Machine-learning estimates, not calculations

| Formula | Method | Remark | Result |
|---|---|---|---|
| Ti2O3 (11-20)/Li (110) | ML-r2SCAN+rVV10 | - | work of separation per unit area 1.38 J/m2 |
| YSb (100)/CdZnTe2 (001) [zincblende (100)] | ML-r2SCAN+rVV10 | this method failed a lab check: work of separation | work of separation per unit area 0.95 J/m2 |
| Rh (110)/La2Zr2O7 (110) | ML-r2SCAN+rVV10 | this method failed a lab check: work of separation | work of separation per unit area 1.34 J/m2 |
| PrOBr (001)/cubic CdS (110) | ML-r2SCAN+rVV10 | - | work of separation per unit area 0.32 J/m2 |
| InGaAs2 (112) [zincblende (110)]/Ag3PO4 (110) | ML-r2SCAN+rVV10 | - | work of separation per unit area 1.12 J/m2 |
| Pa-3 PdAs2(111) on R-3 ZnTiO3(0001) | ML-r2SCAN+rVV10 | this method failed a lab check: work of separation | work of separation per unit area 1.04 J/m2 |
| P4/mmm FePt(100) on F-43m AlSb(110) | ML-r2SCAN+rVV10 | this method failed a lab check: work of separation | work of separation per unit area 2.3 J/m2 |
| RuB2 (100)/LaZn (111) | ML-r2SCAN+rVV10 | - | work of separation per unit area 3.13 J/m2 |
| Ta2N (11-2-1)/TiAl3 (101) | ML-r2SCAN+rVV10 | - | work of separation per unit area 3.72 J/m2 |
| P6/mmm BaAg5(10-10) on I4/mmm Ba3In2O6(001) | ML-r2SCAN+rVV10 | this method failed a lab check: work of separation | work of separation per unit area 0.86 J/m2 |
| Y5Ge3 (0001)/CrSb (0001) | ML-r2SCAN+rVV10 | - | work of separation per unit area 2.5 J/m2 |
| Al (110)/CaHCl (001) | ML-r2SCAN+rVV10 | this method failed a lab check: work of separation | work of separation per unit area 0.23 J/m2 |
| Ag (100)/PdCu3 (100) | ML-r2SCAN+rVV10 | - | work of separation per unit area 2.74 J/m2 |
| RuAl (111)/Sr (0001) | ML-r2SCAN+rVV10 | - | work of separation per unit area 2.96 J/m2 |
| Ir (001) coating on V-ended V3Si (111) (A15 structure) | ML-r2SCAN+rVV10 | this method has passed no lab check, and failed one on pairs that react | interface separation energy 6.09 J/m2 |
| TiB2 (10-11)/ScAlN2 (010) [wurtzite (10-10)] | ML-r2SCAN+rVV10 | this method failed a lab check: work of separation | work of separation per unit area 2.43 J/m2 |
| LaVO4 (001)/SrZrN2 (10-14) | ML-r2SCAN+rVV10 | - | work of separation per unit area 1.07 J/m2 |
| Na2Se (110)/AgInO2 (01-12) | ML-r2SCAN+rVV10 | - | work of separation per unit area 0.92 J/m2 |
| Ni (001) coating on HfGeO4 (112) (scheelite structure) | ML-r2SCAN+rVV10 | this method failed a lab check: a work of adhesion's change between two substrates | interface separation energy 2.19 J/m2 |
| cubic GaN (100)/LiBr (100) | ML-r2SCAN+rVV10 | - | work of separation per unit area 0.94 J/m2 |
| Fe (110)/HfTe5 (021) | ML-r2SCAN+rVV10 | - | work of separation per unit area 1.77 J/m2 |
| Pm-3m ScPt3(110) on Pnma K2SO4(100) | ML-r2SCAN+rVV10 | this method failed a lab check: work of separation | work of separation per unit area 0.73 J/m2 |
| Mo3B2 (100)/Ti5Si4 (101) | ML-r2SCAN+rVV10 | - | work of separation per unit area 4.61 J/m2 |
| R-3m Ti8C5(0001) on P63/mmc Mg(10-10) | ML-r2SCAN+rVV10 | - | work of separation per unit area 3.01 J/m2 |